Machine-learning estimates, not calculations

We ran ML-predicted HSE06 on Ge on the Zr site beside Cu substituting for Zr in monoclinic ZrO2 (remark: shallow levels aren't counted) and found that its +1/0 level below the conduction band minimum is 4.59 eV.
We ran surrogate HSE06 on substitutional Zn on the Ti site immediately neighbouring Sn on the Ti sublattice in rutile TiO2 in P42/mnm (remark: shallow levels aren't counted) and found that its energy of the +1/0 transition below the conduction band bottom is 3.12 eV.
When N on O's site next to Na on Ce's site in ceria (CeO2) in Fm-3m is calculated with ML-estimated HSE06 (remark: shallow levels aren't counted), the E_C − ε(+4/+2) is 2.44 eV.
When I on the O site next to a H atom at an interstitial site in Hf0.5Zr0.5O2 in hafnia's polar orthorhombic form, with Hf and Zr in alternate (001) planes is calculated with surrogate HSE06 (remark: shallow levels aren't counted), the energy of the +6/+4 transition below the conduction band bottom is 5.19 eV.
We ran surrogate HSE06 on the Cr_i-O_i pair in β-Si3N4 (remark: shallow levels aren't counted) and found that its distance of the +2/+1 level below the conduction band is 4.83 eV.
When the 1NN complex of a single Ni interstitial with substitutional B on the Sr site in antiferrodistortive SrTiO3 is calculated with ML-HSE06 (remark: shallow levels aren't counted), the +4/+3 level below the conduction band minimum is 3.13 eV.
When the La_Ge-Cu_i pair in quartz-type GeO2 is calculated with estimated HSE06 (remark: shallow levels aren't counted), the ε(+1/0) measured down from the conduction band edge is 3.33 eV.
When molybdenum on the gallium site next to substitutional tantalum on the gallium sublattice in cubic GaSb is calculated with ML-HSE06 (remark: shallow levels aren't counted), the 0/-1 level below the conduction band minimum is 0.12 eV.